## tetragonal Li$_{3}$Au$_{3}$Sn$_{2}$ (P$\bar{4}$m2), neutral Au vacancy, Au-rich
ML-DFT-r2SCAN results
E$_{f}$: 0.65 eV

## cubic MgTiIrIn (F$\bar{4}$3m), neutral Ir vacancy, Ir-rich
ML-r²SCAN+rVV10 results
E$_{f}$: 3.39 eV

## tetragonal Na$_{2}$USiO$_{6}$ (P4$_{2}$/m), neutral O vacancy, O-rich
ML-DFT-r2SCAN results
E$_{f}$: 4.47 eV

## monoclinic slaked lime (C2/c), neutral O vacancy, O-rich
ML-DFT-r2SCAN results
E$_{f}$: 3.94 eV